hexagonal MnSc2In2Al3O12 (space group P-6m2, No. 187)
functional: ML-DFT (r2SCAN)
electron effective mass m*: 3.0 m₀

fluorite PuO2
functional: ML-DFT (r2SCAN)
electron effective mass m*: 5.2 m₀

tetragonal Sr2NiSe6O21 (space group P-4, No. 81)
functional: ML-r2SCAN+U
electron effective mass m*: 2.04 m₀

Ag2RuBr6 (space group P-31m)
functional: ML-r2SCAN+rVV10
electron effective mass m*: 4.4 m₀

tetragonal CaCu2O2 (space group I4_1/amd, No. 141)
functional: ML-r2SCAN+rVV10
electron effective mass m*: 0.49 m₀

orthorhombic Cs2Ge4O9 (space group P2_12_12_1, No. 19)
functional: ML-DFT (r2SCAN)
electron effective mass m*: 0.43 m₀

cubic Ni3CoO4 (space group Pm-3m, No. 221)
functional: ML-r2SCAN+U
electron effective mass m*: 1.64 m₀

rhombohedral RbPaN2 (space group R-3m, No. 166)
functional: ML-r2SCAN, without spin-orbit coupling, over all directions
electron effective mass m*: 1.76 m₀

triclinic Ca4HfN4 (space group P-1, No. 2)
functional: ML-DFT (r2SCAN)
electron effective mass m*: 0.45 m₀

monoclinic Ba5Hf3Zr2O15 (space group C2/c, No. 15)
functional: ML-r2SCAN+rVV10, without spin-orbit coupling, over all directions
electron effective mass m*: 0.69 m₀

triclinic Hg2RuCl8 (space group P-1, No. 2)
functional: ML-r2SCAN+rVV10
electron effective mass m*: 14.9 m₀

monoclinic Ba2GeSeSO2 (space group P2_1/c, No. 14)
functional: ML-r2SCAN+rVV10
electron effective mass m*: 0.53 m₀

trigonal Rb2Na19Ga4Sb2As9 (space group P3, No. 143)
functional: ML-r2SCAN+rVV10
electron effective mass m*: 0.213 m₀

TlOF2 (space group C2)
functional: ML-r2SCAN+rVV10
electron effective mass m*: 1.50 m₀

monoclinic SrCa4Al2ZnSb2As4 (space group C2, No. 5)
functional: ML-r2SCAN+rVV10
electron effective mass m*: 0.42 m₀

trigonal CsTl3Br8 (space group P-3m1, No. 164)
functional: ML-r2SCAN+rVV10
electron effective mass m*: 0.70 m₀

monoclinic Bi3InMo2O12 (space group C2/c, No. 15)
functional: ML-DFT (r2SCAN)
electron effective mass m*: 3.2 m₀

orthorhombic C10H16O4 (space group Pnna, No. 52)
functional: ML-r2SCAN+rVV10
electron effective mass m*: 3.5 m₀

orthorhombic SrCa2Te3 (space group Immm, No. 71)
functional: ML-r2SCAN+rVV10
electron effective mass m*: 0.37 m₀

Cs2CdPH (space group P21/m)
functional: ML-DFT (r2SCAN)
electron effective mass m*: 0.47 m₀

orthorhombic SbSAt (space group Pnma, No. 62)
functional: ML-r2SCAN+rVV10
electron effective mass m*: 0.34 m₀

tetragonal BaCoF4 (space group I4/mcm, No. 140)
functional: ML-r2SCAN+U
electron effective mass m*: 3.0 m₀

monoclinic ZnSnI4 (space group C2/m, No. 12)
functional: ML-r2SCAN+U+rVV10
electron effective mass m*: 0.47 m₀

rhombohedral RbPrS2 (space group R-3m, No. 166)
functional: ML-r2SCAN+rVV10
electron effective mass m*: 0.56 m₀